Estimates for ideal, clean interfaces

[surrogate r2SCAN+rVV10] Fm-3m DyH2(110) on Pm-3m CoGa(110): work of separation = 2.01 J/m²
[surrogate r2SCAN+rVV10] cadmium(0001)/ζ-Fe2N-type ditungsten carbide (101) interface (remark: this method has passed no lab check, and failed one on pairs that react): work of separation = 2.22 J/m²
[surrogate r2SCAN+rVV10] Cr5B3(101) on top of platinum(100): work of separation = 5.61 J/m²
[surrogate r2SCAN+rVV10] ScNiSb(100) on top of NbRuSb(100): work of separation = 3.72 J/m²
[surrogate r2SCAN+rVV10] P63/mmc Ta3AlC2(0001) on F-43m GaAs(111)B (remark: this method failed a lab check: work of separation): work of separation = 3.53 J/m²
[surrogate r2SCAN+rVV10] CuPd(110)/B-terminated aluminium diboride-type yttrium diboride (0001) interface (remark: this method has passed no lab check, and failed one on pairs that react): work of separation = 4.66 J/m²
[surrogate r2SCAN+rVV10] arsenic telluride (001) on top of barium tungstate (112): work of separation = 0.29 J/m²
[surrogate r2SCAN+rVV10] P4/mmm CuAu(101) on P4/mbm Mo3B2(110): work of separation = 3.8 J/m²
[surrogate r2SCAN+rVV10] chromium dioxide (100) on top of dicobalt silicide (100): work of separation = 2.34 J/m²
[surrogate r2SCAN+rVV10] lanthanum(111)/Al-terminated γ-LiAlO2-type lithium aluminate (101) interface (remark: this method failed a lab check: a work of adhesion's change between two substrates): work of separation = 2.17 J/m²
[surrogate r2SCAN+rVV10] Pd20Te7(01-12) on top of barium orthotitanate (001) (remark: this method failed a lab check: work of separation): work of separation = 0.85 J/m²
[surrogate r2SCAN+rVV10] SrZn2As2(0001) on top of Bi2Te2Se(0001): work of separation = 0.49 J/m²
[surrogate r2SCAN+rVV10] chromium(110) on top of tetragonal germanium dioxide (110) (remark: this method failed a lab check: work of separation): work of separation = 2.54 J/m²
[surrogate r2SCAN+rVV10] Ru2B3(10-12) on top of Zr2InN(0001): work of separation = 4.99 J/m²
[surrogate r2SCAN+rVV10] LaPt2(100) on top of holmium monotelluride (100): work of separation = 1.86 J/m²
[surrogate r2SCAN+rVV10] palladium ditelluride (0001) on top of titanium monosilicide (210): work of separation = 1.31 J/m²
[surrogate r2SCAN+rVV10] P63/mmc Cd(10-10) on Pm-3m NbRh3(100): work of separation = 3.28 J/m²
[surrogate r2SCAN+rVV10] LaNi2(111) on top of HoHg(111): work of separation = 2.78 J/m²
[surrogate r2SCAN+rVV10] lutetium monosulfide (100) on top of sodium chloride (110) (remark: this method failed a lab check: work of separation): work of separation = 0.52 J/m²
[surrogate r2SCAN+rVV10] zinc(0001)/lithiophosphate-type lithium phosphate (010) interface (remark: this method failed a lab check: a work of adhesion's change between two substrates): work of separation = 0.46 J/m²
[surrogate r2SCAN+rVV10] Zr2Ni(110) on top of VRh3(110): work of separation = 5.45 J/m²
[surrogate r2SCAN+rVV10] barium hexafluorosilicate (11-20) on top of strontium nitride iodide (0001): work of separation = 0.2 J/m²
[surrogate r2SCAN+rVV10] diiron boride (101) on top of niobium monoxide (110): work of separation = 2.35 J/m²
[surrogate r2SCAN+rVV10] palladium(110) on top of hexagonal cadmium sulfide (10-10) (remark: this method failed a lab check: work of separation): work of separation = 1.84 J/m²
[surrogate r2SCAN+rVV10] V(110) on SiO2(0001) (quartz structure) (remark: this method failed a lab check: a work of adhesion's change between two substrates): work of separation = 0.31 J/m²
[surrogate r2SCAN+rVV10] Pd2B(010) on top of cubic niobium nitride (100): work of separation = 1.86 J/m²
[surrogate r2SCAN+rVV10] lead(001)/BaO-terminated cubic perovskite-type barium titanate (001) interface (remark: this method failed a lab check: a work of adhesion's change between two substrates): work of separation = 0.4 J/m²
[surrogate r2SCAN+rVV10] hafnium diselenide (0001) on top of Ba2PCl(10-14): work of separation = 0.51 J/m²
[surrogate r2SCAN+rVV10] bismuth(01-12) on top of barium nickelate (10-10) (remark: this method failed a lab check: work of separation): work of separation = 0.39 J/m²
[surrogate r2SCAN+rVV10] Zr3Te(110) on top of LiTl(110): work of separation = 2.28 J/m²
[surrogate r2SCAN+rVV10] hafnium(0001) on top of Hf3AlN(001): work of separation = 4.04 J/m²
[surrogate r2SCAN+rVV10] scandium monosulfide (100) on top of Hf2Ge(101): work of separation = 1.55 J/m²